{"formula": "Ir2FeCa", "sg": "P4/mmm", "xc": "ML-DFT-r2SCAN", "plasma energy [eV]": 4.14}
{"formula": "BaSm2PtO5", "sg": "P4/mbm", "case": "Mg on Sm's site, in the growth that favours it most", "xc": "ML-r2SCAN with HSE06 band edges", "remark": "further charges may be stable", "formation energy with the Fermi level at midgap [eV]": 0.37}
{"formula": "MgOsO4", "sg": "Cmmm", "xc": "ML-DFT-r2SCAN", "predicted energy gap [eV]": 0.00}
{"formula": "ZnSe–In0.625Al0.3125Ga0.0625As heterointerface on a (001) GaAs substrate", "xc": "ML-HSE06 + SOC", "remark": "this method failed a lab check", "valence band offset ΔE_v (positive if lower in In0.625Al0.3125Ga0.0625As) [eV]": -0.97}
{"formula": "Sr6Co3ScO12", "sg": "P-42m", "xc": "ML-r2SCAN+U, with HSE06's ε∞", "static dielectric constant": 18.2}
{"formula": "La4GeS2", "sg": "Pmm2", "xc": "ML-DFT-r2SCAN", "predicted energy gap [eV]": 0.00}
{"formula": "Al9Zn6Ru10", "sg": "Pna21", "case": "(100) surface", "xc": "ML-DFT-r2SCAN", "E_ad of S using r²SCAN [eV]": -1.84}
{"formula": "Zn3V2N5", "sg": "P21", "case": "(102) surface", "xc": "ML-DFT-r2SCAN", "electron work function [eV]": 4.16}
{"formula": "BaCdRu2I12", "sg": "P3", "case": "(10-10) surface", "xc": "ML-DFT-r2SCAN", "ionization energy [eV]": 6.02}
{"formula": "NbAsAu2O8", "sg": "I213", "xc": "ML-DFT-r2SCAN", "α_V/3 at 300 K [ppm/°C]": 6.3}
{"formula": "Fm-3m CrN(100) on R-3m B6As(01-12)", "xc": "ML-r2SCAN+rVV10", "remark": "this method failed a lab check", "interface separation energy [J/m2]": 1.91}
{"formula": "Li3P7", "sg": "P212121", "case": "Ge on P's site", "xc": "ML-DFT-HSE06", "remark": "further charges may be stable", "charge-state transition level (0/-1) referenced to the VBM [eV]": 0.48}
{"formula": "Sn2SbSe6", "sg": "C2/m", "xc": "ML-r2SCAN+rVV10", "plasma energy [eV]": 1.94}
{"formula": "ordered Nb0.5Ta0.5Pt", "sg": "I4/mmm", "case": "(213) surface", "xc": "ML-DFT-r2SCAN", "electron work function [eV]": 4.36}
{"formula": "BL TaPd2Te2", "xc": "ML-r2SCAN+rVV10", "remark": "this method failed a lab check", "separation work [J/m2]": 0.374}
{"formula": "SrZnSbH", "sg": "P3m1", "case": "(11-20) surface", "xc": "ML-r2SCAN+rVV10", "γ_surf [J/m2]": 0.81}
{"formula": "WTa6Cr", "sg": "P4/mmm", "xc": "ML-DFT-r2SCAN", "plasma energy [eV]": 5.87}
{"formula": "PdSi/ZnO(000-1) Schottky contact", "xc": "ML-DFT-r2SCAN", "interfacial energy [J/m2]": -0.39}
{"formula": "amorphous Hf76Ta14Y10 oxide", "xc": "ML-r2SCAN+rVV10", "remark": "a learned potential made the glass", "density ρ [g/cm3]": 8.94}
{"formula": "K2NbF7", "sg": "I-42m", "case": "(211) surface, from the bulk band edges", "xc": "ML-DFT-r2SCAN", "ionization energy [eV]": 9.12}
{"formula": "hexagonal Hf2S(0001)/zircon-type YVO4(110) contact", "xc": "ML-r2SCAN+rVV10 with HSE06 band edges", "remark": "this method failed a lab check", "Schottky barrier Φ_n [eV]": 0.33}
{"formula": "MgBr2", "sg": "P-3m1", "case": "calculated at 300 K", "xc": "ML-r2SCAN+U+rVV10", "κ_lat without phonon-isotope scattering [W/mK]": 4.8}
{"formula": "KNa3OsO4", "sg": "P-1", "xc": "ML-DFT-r2SCAN", "high-frequency dielectric constant": 3.41}
{"formula": "P-31m BaSb2O6(10-12) on I-42d SiO2(100)", "xc": "ML-r2SCAN+rVV10 with HSE06 band edges", "valence band offset ΔE_v (positive if lower in SiO2) [eV]": 0.41}
{"formula": "SrSc2PtO6", "sg": "P21/c", "xc": "ML-DFT-HSE06", "predicted energy gap [eV]": 3.85}
{"formula": "BaAl2Ge2", "sg": "P-3m1", "case": "(10-12) surface", "xc": "ML-r2SCAN+rVV10", "γ_surf [J/m2]": 0.77}
{"formula": "YGa0.25Sc0.75O3–KTa0.5Nb0.5O3 heterointerface on a (001) AgNbO3 substrate", "xc": "an ML model of a dielectric-dependent hybrid + SOC", "remark": "this method failed a lab check", "conduction band offset ΔE_c (positive if lower in YGa0.25Sc0.75O3) [eV]": -3.40}
{"formula": "Li2PbPuS4", "sg": "P2/m", "xc": "ML-r2SCAN+rVV10", "hole effective mass m_p* [m0]": 0.80}
{"formula": "fcc Pb(111)/cubic Rb2Te(111) contact", "xc": "ML-r2SCAN+rVV10 with HSE06 band edges", "remark": "this method failed a lab check", "Schottky barrier Φ_n [eV]": 0.82}
{"formula": "Mg2Bi2Se5", "sg": "P-3m1", "xc": "ML-r2SCAN+rVV10", "predicted energy gap [eV]": 1.14}
{"formula": "Hf3Al4C6", "sg": "R-3m", "xc": "ML-DFT-r2SCAN", "shear modulus of elasticity [GPa]": 152}
{"formula": "orthorhombic CaTiO3(010)/tetragonal MnF2(110) junction", "xc": "ML-r2SCAN+rVV10 with HSE06 band edges", "valence band offset ΔE_v (positive if lower in MnF2) [eV]": -1.00}